Approximate values from a learned model:

According to ML-r2SCAN+rVV10, monoclinic WTa2SeS5 (#8) has a shear elastic modulus of 33.7 GPa. At the ML-r2SCAN+rVV10 level, Na2MgP2S6 (P21/c) shows a hole mass of 1.98 m_e. At the ML-r2SCAN+rVV10 with HSE06 band edges level, I4/mmm Ba2ZrS4(001) on P41212 TeO2(110) shows a valence band offset Ev(Ba2ZrS4) − Ev(TeO2) of 0.83 eV. At the ML-DFT-r2SCAN level, the (011) surface of Tm2GeO5 (Pnma) shows a surface energy σ of 1.21 J m-2. According to ML-DD-r2SCANH with spin-orbit coupling, ZnZrTeO6 (I-4m2) has an estimated band gap of 5.09 eV. At the ML-DFT-r2SCAN level, Na6Al3Mo2I3O24 (R3) shows a B0 of 79 GPa. At the ML-DFT-r2SCAN level, trigonal Au2Bi2Ba7O (#162) shows a shear elastic modulus of 13.7 GPa. According to ML-r2SCAN+rVV10 with HSE06 band edges, P63mc Al4SiC4(10-10) on Fm-3m SrCl2(111) has a valence band offset Ev(Al4SiC4) − Ev(SrCl2) of 3.52 eV. At the ML-r2SCAN+D3 level, amorphous Si12As52Sb3Se11S22 (remark: a learned potential made the glass) shows an E_form of -0.11 eV per atom. According to ML-DFT-r2SCAN, the tetragonal ZrMgSc2As4 (1 0 1) surface (#139) has a surface energy σ of 1.04 J m-2. According to ML-DFT-r2SCAN, triclinic Ti2MgCa4C6O21 (#2) (remark: without LO-TO splitting) has a highest-frequency Γ mode without LO–TO splitting of 1511 cm^-1. According to ML-r2SCAN with hybrid band edges, amorphous Al0.5Sc0.5O0.91N0.39 on GaN (remark: a learned potential made the glass; this method failed a lab check) has an electron barrier height of 1.56 eV. According to ML-r2SCAN+rVV10, TiAl4Se4S2 (P-1) has an enthalpy of formation of -1.04 eV per atom. According to ML-r2SCAN+rVV10, tetragonal NdRbTe4 (#125) (at 300 K) has an isotopically pure κph of 1.24 W/(m·K). According to ML-DFT-r2SCAN, YAuAl4Ge2 (R-3m) has a B0 of 90 GPa. According to ML-DFT-HSE06, orthorhombic CdSrK2P2 (#26) has an estimated band gap of 1.18 eV. At the ML-DFT-r2SCAN level, the monoclinic SnIr3La6 (1 0 -1) surface (#11) shows a surface energy σ of 0.70 J m-2. At the ML-r2SCAN+rVV10 level, orthorhombic C14H16P14Ge (#19) shows an electron effective mass of 2.9 m_e. According to ML-DFT-HSE06, triclinic VMoO6H (#2) has an estimated band gap of 3.58 eV. According to ML-DFT-r2SCAN, a film of RhBi2 on GaN(0001) has an interfacial energy of 1.66 J m-2. According to ML-r2SCAN+rVV10, monoclinic Ac5YP6 (#12) has an estimated band gap of 0.14 eV. According to ML-DFT-r2SCAN, a neutral missing mercury atom in tetragonal BeZnHg2Te4 (#121) (Hg-rich) has a formation energy E_f of 1.25 eV. According to ML-DFT-HSE06, the orthorhombic Sr6Ge3H20C32 (0 1 0) surface (#40) (from the bulk band edges) has an ionization energy of 3.99 eV. According to ML-r2SCAN+U, Y2NiReO6 (P21/c) (at 300 K) has an isotopically pure κph of 5.3 W/(m·K). At the ML-DFT-r2SCAN level, the hexagonal Ga2SeN (10-12) surface (#194) shows a surface energy σ of 0.55 J m-2. At the ML-r2SCAN+U level, NaCr(SO4)2 (C2/m) shows an electron effective mass of 10.4 m_e. According to ML-r2SCAN with HSE06 band edges, a film of TiIr on BeTe(001) (remark: this method failed a lab check) has a barrier height ΦBn of 1.84 eV. At the ML-DFT-r2SCAN level, a neutral missing carbon atom in monoclinic CoCa3C4 (#12) (C-rich) shows a formation energy E_f of 1.64 eV. At the ML-DFT-r2SCAN level, double perovskite strontium gallium tantalate (#225) shows a shear elastic modulus of 104 GPa. At the ML-DFT-r2SCAN level, orthorhombic GaThN (#22) shows an ωp of 2.60 eV. According to ML-r2SCAN+rVV10 with HSE06 band edges, the cubic VH2(111)/cubic InP(111)A interface, coincidence cell 4 (remark: this method failed a lab check) has a barrier height ΦBn of 0.59 eV. According to ML-r2SCAN+rVV10 with HSE06 band edges, the cubic SrF2(111)/tetragonal TlSe(100) heterojunction has a valence band offset Ev(SrF2) − Ev(TlSe) of -4.36 eV.